# Learned estimates of DFT results

When 64.8ZrO₂·13.6Al₂O₃·21.6SiO₂ glass is calculated with ML-r2SCAN+rVV10 (remark: a learned potential made the glass), the E is 124 GPa.
We ran ML-r2SCAN+rVV10 on 64.9TeO₂·20.9Bi₂O₃·14.2Al₂O₃ glass (remark: a learned potential made the glass) and found that its E is 48.7 GPa.
When Hf₇₀Sb₁₈S₁₂ glass is calculated with ML-r2SCAN+rVV10 (remark: a learned potential made the glass), the E is 106 GPa.
When 58.5SnO₂·17P₂O₅·24.6ZnO glass is calculated with ML-r2SCAN+rVV10 (remark: a learned potential made the glass), the E is 89 GPa.
When amorphous Se29S37Sb34 is calculated with ML-r2SCAN+rVV10 (remark: a learned potential made the glass), the E is 19.8 GPa.
When P₂₀Se₈₀ glass is calculated with ML-r2SCAN+rVV10 (remark: a learned potential made the glass), the E is 13.2 GPa.
We ran ML-r2SCAN+rVV10 on amorphous Hf51Al38Ba11 oxide (remark: a learned potential made the glass) and found that its E is 124 GPa.
When amorphous As oxide is calculated with ML-r2SCAN+rVV10 (remark: a learned potential made the glass), the E is 43.7 GPa.
When amorphous Al72Mo28 oxide is calculated with ML-r2SCAN+rVV10 (remark: a learned potential made the glass), the E is 114 GPa.
When amorphous Si68H32 at 1.936 g/cm³ is calculated with ML-r2SCAN+rVV10 (remark: a learned potential made the glass), the E is 66 GPa.
We ran ML-r2SCAN+rVV10 on amorphous Ba43Hf40Zr17 oxide (remark: a learned potential made the glass) and found that its E is 73 GPa.
When amorphous Ge19Se17Nb64 is calculated with ML-r2SCAN+rVV10 (remark: a learned potential made the glass), the E is 128 GPa.